- Fr2NiF6 (Fm-3m, no. 225): ML-r²SCAN mean lattice thermal conductivity with one isotope of each element at 300 K by the Boltzmann equation in r2SCAN 1.06 W/(m K)
- (13-41) LiAl3 surface (R-3m, no. 166): ML-r²SCAN work function 3.89 eV
- Ta5Th2N5 (I4/mmm, no. 139): ML-r²SCAN bulk modulus 247 GPa
- (111) Cu3PTe4 surface (P1, no. 1): ML-r2SCAN+rVV10 surface energy 0.41 J/m²
- cubic Mo3Si (100)/cubic ScF3 (110) stack: ML-r2SCAN+rVV10 (remark: this method failed a lab check) work of separation 1.04 J/m²
- amorphous Ga0.9Zr0.1Te1.55 on monolayer WS2: ML-r2SCAN with hybrid band edges (remark: a learned potential made the glass; this method failed a lab check) electron barrier 1.05 eV
- Ba2Bi8Te6Se9 (C2, no. 5): ML-r2SCAN+rVV10 mean electron effective mass 0.29 electron masses
- Ca2Pd2Ag15 (R-3m): ML-r²SCAN plasma energy in r2SCAN 5.53 eV
- Co3Os/amorphous HfO2 interface: ML-r²SCAN (remark: a learned potential made the glass; this method failed a lab check) effective work function 4.32 eV
- SrLu2O4 (Pmmn): ML-r2SCANh (remark: without LO-TO splitting) highest zone-center phonon frequency 616 cm⁻¹
- bilayer of HfSnSe4: ML-r2SCAN+rVV10 (remark: this method failed a lab check) work of separation 0.286 J/m²
- Hf6TiCr2N11 (Pnma, no. 62): ML-r²SCAN shear modulus 152 GPa
- amorphous BiO0.947N0.368: ML-r2SCAN+rVV10 (remark: a learned potential made the glass) Young's modulus 42.7 GPa
- rhombohedral GaF3 (10-14)/tetragonal BaTiO3 (110) heterointerface, lattice match 3: ML-r2SCAN+rVV10 with HSE06 band edges valence offset (film less substrate) -3.56 eV
- K8Bi3Ta5O24 (R-3m, no. 166): ML-HSE predicted band gap 2.49 eV
- (310) HfTa4C4 surface (I4/m, no. 87): an ML model of the study of adsorption in HSE06 (starting from r2SCAN's structures) adsorption energy of N by HSE06 -2.32 eV
- Cd(XeF2)(BF4)2 (P2_1/c, no. 14): ML-r2SCAN+rVV10 hole mass 14.0 m_e
- Ni2In/c-BN (001) Schottky contact: ML-r2SCAN with HSE06 band edges (remark: this method failed a lab check) electron barrier 3.43 eV
- Y3HfTh6Zr2N12 (I-42m, no. 121): ML-r²SCAN bulk modulus 193 GPa
- (111) CaGe2O5 surface (Pbam, no. 55), from the bulk band edges: ML-r²SCAN ionization potential 7.29 eV
- amorphous As28Ge20Ga16Te36: an ML model of a learned potential density 5.11 g/cm³
- hexagonal SrP (10-10)/zinc-blende AlSb (110) stack: ML-r2SCAN+rVV10 (remark: this method failed a lab check) work of separation 1.18 J/m²
- amorphous 77.5HfO2·17.8ZrO2·4.7Al2O3: ML-r2SCAN+rVV10 (remark: a learned potential made the glass) formation energy -3.68 eV/atom
- Ca2NbNiO6 (Cmc2_1, no. 36): ML-r²SCAN shear modulus 56 GPa